ML-r²SCAN with HSE06's shift predicts that glassy Hf0.52Ta0.34Al0.14O0.8N0.867 (remark: a learned potential made the glass; this method failed a lab check) has an estimated Tauc gap of 3.21 eV.

ML-r²SCAN with HSE06's shift gives amorphous Sb22Ga6Te72 (remark: a learned potential made the glass; this method failed a lab check) an estimated Tauc gap of 0.60 eV.

ML-r²SCAN with HSE06's shift predicts that glassy Ti37As26Te13S24 (remark: a learned potential made the glass; this method failed a lab check) has an estimated Tauc gap of 1.72 eV.

ML-r²SCAN with HSE06's shift predicts that glassy 67.4HfO2·23.9TiO2·8.7Sc2O3 (remark: a learned potential made the glass; this method failed a lab check) has an estimated Tauc gap of 4.36 eV.

ML-r²SCAN with HSE06's shift predicts that glassy 60.5Al2O3·14.9La2O3·24.6SiO2 (remark: a learned potential made the glass; this method failed a lab check) has an estimated Tauc gap of 6.39 eV.

ML-r²SCAN with HSE06's shift predicts that glassy 70.1SiO2·29.9Sc2O3 (remark: a learned potential made the glass; this method failed a lab check) has an estimated Tauc gap of 6.03 eV.

ML-r²SCAN with HSE06's shift gives amorphous Ge51Se34Sn15 (remark: a learned potential made the glass; this method failed a lab check) an estimated Tauc gap of 0.48 eV.

ML-r²SCAN with HSE06's shift predicts that amorphous Ta68Ca20La12 oxide (remark: a learned potential made the glass; this method failed a lab check) has an estimated Tauc gap of 4.88 eV.

ML-r²SCAN with HSE06's shift predicts that glassy Sr0.31B0.28Al0.23Si0.18O1.062N0.249 (remark: a learned potential made the glass; this method failed a lab check) has an estimated Tauc gap of 5.15 eV.

ML-r²SCAN with HSE06's shift gives amorphous Zr52Mg30Zn18 oxide (remark: a learned potential made the glass; this method failed a lab check) an estimated Tauc gap of 5.12 eV.

ML-r²SCAN with HSE06's shift gives glassy La0.69Hf0.31O1.51N0.096 (remark: a learned potential made the glass; this method failed a lab check) an estimated Tauc gap of 4.12 eV.

ML-r²SCAN with HSE06's shift predicts that glassy 49La2O3·27B2O3·24Y2O3 (remark: a learned potential made the glass; this method failed a lab check) has an estimated Tauc gap of 5.51 eV.